Neural-network predictions for real and hypothetical materials (not first-principles results):

ML-r2SCAN+rVV10 gives the Ti5Si4(100)/Ba2ZrO4(001) interface (remark: this method failed a lab check) a work of interfacial separation of 1.6 J/m^2.
ML-HSE06 with spin-orbit coupling gives orthorhombic CuGeSi3As3 (Pmn21, #31) a predicted band-gap energy of 0.6 eV.
ML-r2SCAN predicts that SrCa3Au (Cm) has an intrinsic resistivity at 300 K of 36 uOhm cm.
ML-HSE06 gives rhombohedral Sr2TeSe (R3m, #160) a predicted band-gap energy of 2.6 eV.